Learned estimates of DFT results for known or invented materials (not calculations):

[ML-DFT-r2SCAN] Ba2NiZn6 (No. 164): plasmonic quality −ε1/ε2 at 633 nm = 0.39